ScBO3 in Pnma by ML-r²SCAN -> hole mass (along c) 4.4 m_e
Sc3Te4 (scandium telluride) in R-3m by ML-r²SCAN+rVV10 -> volume 28.9 Å³ per atom
C9H11NO4Te in P2_1 by ML-r²SCAN+rVV10 -> distance to the next valence band 0.004 eV
Sr6ZrO8 (strontium zirconium oxide) in Fm-3m by ML-r²SCAN -> gap slope with pressure 23 meV/GPa
intermetallic Sc2ZnSn6 in Cmmm by ML-r²SCAN -> colour CIELAB (L*) 85.5
Zn4GaSi2Ge8As9 in P-1 by ML-r²SCAN -> electron polaron mass 0.116 m_e
La2Pt3Al4Ni2 in Cmmm by ML-r²SCAN -> bulk over shear modulus 3.60
C22H38N2O6S2 in P-1 by ML-r²SCAN -> highest polar longitudinal frequency 3283 cm-1
ordered AuGa1.5Al0.5 in P4/mmm by ML-r²SCAN -> resistivity times mean free path along worst axis 13.2 ×10⁻¹⁶ Ω m²
ScSn2SiC in Cmcm by ML-r²SCAN -> sunlight absorbed by an opaque piece 39.5 %
Y2ZrTe5 (yttrium zirconium telluride) in Pnma by ML-r²SCAN+rVV10 and r²SCAN -> hole polaron mass 0.333 m_e
RbAlBAs2O8(OH) in P2_1/c by ML-r²SCAN -> hole density of states mass 11.2 m_e
Mn4Si7Ge6 in Im-3m by ML-r²SCAN -> states at the Fermi level 0.302 per eV per atom
ScCuGe (scandium copper germanide) in P6_3/mmc by ML-r²SCAN -> elastic constant (C44) 66.0 GPa
NbZnAl in P63/mmc by ML-r²SCAN -> reflectance (650 nm) 51.2 %
Th3Sc3Hg2C4 (thorium scandium mercury carbide) in Cmcm by ML-r²SCAN -> cohesive energy 5.68 eV/atom
Ca2CoPt3Si4 (calcium cobalt platinum silicide) in P-1 by ML-r²SCAN -> Young's modulus 142 GPa
Sr10Y5Bi5Cl12O18 in P2_1/c by ML-r²SCAN -> vibrational free energy (50 K) 41.0 meV/atom
SrScAgSe2S in I4/mmm by ML-r²SCAN -> hole mass (along c) 1.07 m_e
GaTeI in P21/c by ML-r²SCAN -> vibrational free energy (1000 K) -530 meV/atom
Pd3Sc2S6 (palladium scandium sulfide) in Im-3m by ML-HSE06 -> predicted least direct gap 1.55 eV
KSbP2Se6 in P2_1 by ML-r²SCAN -> minimum lattice thermal conductivity 0.343 W/(m K)
La2Ta6Pb12O35 (lanthanum tantalum lead oxide) in C2/m by ML-r²SCAN -> Debye temperature of the mean phonon frequency 560 K
Sr2(CN2)BrCl in Cm by ML-r²SCAN shifted to the HSE06 gap -> predicted onset above band gap 0.437 eV
Li4AlNH4 in Imm2 by ML-r²SCAN+rVV10 -> magnetic moment 0.000 μB per atom
SbMg2ScO6 in R3, T = 300 K by ML-r²SCAN -> heat capacity weighted anharmonic linewidth percent of frequency 1.18
Tc3Si2As in P2_12_12_1 by ML-r²SCAN+rVV10 -> cohesive energy 5.81 eV/atom
Au(111) on a lithiophosphate-structured Li3PO4(110) substrate by ML-r²SCAN+rVV10 (remark: this method failed a lab check) -> contact angle 129 degrees
CuGa2S4 (copper gallium sulfide) in I-4 by ML-r²SCAN+rVV10 -> daylight through a 10 nm film 93 %
Al8ZnCu6Pd7Pt2 in I-42m by ML-r²SCAN -> least unscreened plasma energy over polarisations 5.63 eV
RbNp2SbS8 (010) surface in Cm by ML-r²SCAN -> predicted gap at face 0.55 eV
SnTa4O11 (tin tantalum oxide) in P2/c by ML-r²SCAN and HSE06 -> ionic permittivity 48